Estimates, from a fitted model

# ML-estimated bandgap [electron-volts]; ML-estimated high-frequency dielectric constant; ML-estimated Debye temperature [K]
Ag3 S6 Se6 Y3 Yb4 | 1.7 6.9 216
RbAsS2 | 2.4 4.43 165
H6 O6 Pb1 Rb2 (No. 148) | 3.4 2.84 263
LiFeSi2O5.88Se0.12 | 2.9 3.01 593
CsSm0.9Al0.1SiS4 | 3.5 4.53 211
Cs3Ta3B2O12 | 4.1 3.88 370
In1 O8 Rb1 Ti3 | 3.3 4.20 447
As1 Si1 Te3 | 0.77 18.3 189
Cs5 Ga11 Na6 O22 | 4.6 2.99 365
Bi2 Br2 Na2 O5 Ti1 | 3.0 4.08 222
Nd2Si2S7 | 3.0 5.8 289
In1 La2 N3 | 1.8 8.1 353
Br5 K2 Mo1 O1 | 1.8 3.66 137
Sb2S2.9O0.1 | 1.7 11.5 212
Gd1.3Sc0.7Se3 | 1.1 9.0 244
Cs1 In1 S4 Zn2 | 3.2 4.44 237